Surrogate-model predictions

At the ML-estimated hybrid DFT (HSE06) level, the complex formed by calcium substituting for aluminum and an aluminum-site vacancy in theta-Al2O3 in C2/m, no. 12 (remark: shallow levels aren't counted) shows a charge-state transition level (+/2+) referenced to the VBM of 0.3 eV. At the estimated hybrid DFT (HSE06) level, the complex formed by iron substituting for lanthanum and nitrogen at an interstitial site in hexagonal La2O3 in P-3m1, no. 164 (remark: shallow levels aren't counted) shows a charge-state transition level (2−/−) referenced to the VBM of 3.04 eV. At the ML-hybrid DFT (HSE06) level, the complex formed by cadmium substituting for scandium and magnesium substituting for scandium in cubic O3Sc2 in Ia-3, no. 206 (remark: shallow levels aren't counted) shows a charge-state transition level (0/+) referenced to the VBM of 0.54 eV. According to ML-hybrid DFT (HSE06), the complex formed by lithium substituting for silicon and cobalt at an interstitial site in 4H-CSi in P6_3mc, no. 186 (remark: shallow levels aren't counted) has a charge-state transition level (2−/−) referenced to the VBM of 2.08 eV. At the ML-predicted hybrid DFT (HSE06) level, P on Ga's site next to interstitial F in wurtzite GaN in P63mc (remark: shallow levels aren't counted) shows a charge-state transition level (−/+) referenced to the VBM of 3.17 eV. According to ML-predicted hybrid DFT (HSE06), the complex formed by copper substituting for gallium and fluorine substituting for arsenic in zinc-blende AsGa (remark: shallow levels aren't counted) has a charge-state transition level (2−/0) referenced to the VBM of 1.32 eV. At the estimated hybrid DFT (HSE06) level, the complex formed by gallium substituting for oxygen and a zirconium-site vacancy in zircon-type O4SiZr (remark: shallow levels aren't counted) shows a charge-state transition level (+/3+) referenced to the VBM of 1.52 eV. According to ML-hybrid DFT (HSE06), a vacancy of C next to interstitial Cr in C in Fd-3m (remark: shallow levels aren't counted) has a charge-state transition level (2−/−) referenced to the VBM of 5.21 eV. At the estimated hybrid DFT (HSE06) level, the complex formed by chromium at an interstitial site and hydrogen at an interstitial site in α-quartz O2Si in P3_221, no. 154 (remark: shallow levels aren't counted) shows a charge-state transition level (+/2+) referenced to the VBM of 2.13 eV. At the ML-estimated hybrid DFT (HSE06) level, the complex formed by tellurium substituting for oxygen and yttrium substituting for zirconium in ordered Hf0.5Zr0.5O2 in Pc, no. 7 (ordered arrangement of the alloy atoms) (remark: shallow levels aren't counted) shows a charge-state transition level (3−/−) referenced to the VBM of 5.32 eV. At the estimated hybrid DFT (HSE06) level, the complex formed by fluorine substituting for sulfur and fluorine at an interstitial site in tungstenite (S2W) in P6_3/mmc, no. 194 (remark: shallow levels aren't counted) shows a charge-state transition level (−/0) referenced to the VBM of 1.44 eV. According to estimated hybrid DFT (HSE06), the complex formed by iron substituting for tin and silicon substituting for oxygen in alpha-OSn in P4/nmm, no. 129 (remark: shallow levels aren't counted) has a charge-state transition level (+/4+) referenced to the VBM of 0.23 eV. At the ML-hybrid DFT (HSE06) level, the complex formed by potassium substituting for yttrium and potassium at an interstitial site in C-type O3Y2 (remark: shallow levels aren't counted) shows a charge-state transition level (+/2+) referenced to the VBM of 0.18 eV. According to ML-predicted hybrid DFT (HSE06), the complex formed by aluminum substituting for silicon and cadmium substituting for silicon in beta-N4Si3 (remark: shallow levels aren't counted) has a charge-state transition level (2−/−) referenced to the VBM of 1.43 eV. At the ML-estimated hybrid DFT (HSE06) level, the complex formed by barium substituting for zirconium and lanthanum substituting for zirconium in baddeleyite (O2Zr) (remark: shallow levels aren't counted) shows a charge-state transition level (3−/−) referenced to the VBM of 1.87 eV. According to estimated hybrid DFT (HSE06), Nb on Hf's site next to interstitial Hf in HfO2 in Pca21 (remark: shallow levels aren't counted) has a charge-state transition level (3−/2−) referenced to the VBM of 5.32 eV. According to estimated hybrid DFT (HSE06), the complex formed by sulfur at a substitutional site and beryllium at an interstitial site in diamond cubic Si (remark: shallow levels aren't counted) has a charge-state transition level (0/+) referenced to the VBM of 0.74 eV. At the estimated hybrid DFT (HSE06) level, Sb on Si's site next to W on Si's site in HfSiO4 in I41/amd (remark: shallow levels aren't counted) shows a charge-state transition level (+/2+) referenced to the VBM of 3.77 eV. At the ML-predicted hybrid DFT (HSE06) level, Mg on Si's site next to N on O's site in Si2N2O in Cmc21 (remark: shallow levels aren't counted) shows a charge-state transition level (3−/2−) referenced to the VBM of 3.99 eV. According to ML-predicted hybrid DFT (HSE06), the complex formed by aluminum substituting for cadmium and germanium substituting for cadmium in zinc-blende CdTe (remark: shallow levels aren't counted) has a charge-state transition level (+/3+) referenced to the VBM of 0.57 eV. According to ML-estimated hybrid DFT (HSE06), the complex formed by calcium substituting for titanium and magnesium substituting for titanium in rutile O2Ti in P4_2/mnm, no. 136 (remark: shallow levels aren't counted) has a charge-state transition level (2−/0) referenced to the VBM of 0.53 eV. According to ML-predicted hybrid DFT (HSE06), the complex formed by a selenium-site vacancy and chromium at an interstitial site in 2H-Se2W in P6_3/mmc, no. 194 (remark: shallow levels aren't counted) has a charge-state transition level (+/2+) referenced to the VBM of 0.02 eV. At the ML-estimated hybrid DFT (HSE06) level, As on N's site next to C on N's site in wurtzite AlN in P63mc (remark: shallow levels aren't counted) shows a charge-state transition level (3+/4+) referenced to the VBM of 0.09 eV. At the ML-predicted hybrid DFT (HSE06) level, the complex formed by molybdenum substituting for gallium and a gallium-site vacancy in beta-Ga2O3 in C2/m, no. 12 (remark: shallow levels aren't counted) shows a charge-state transition level (0/+) referenced to the VBM of 1.22 eV.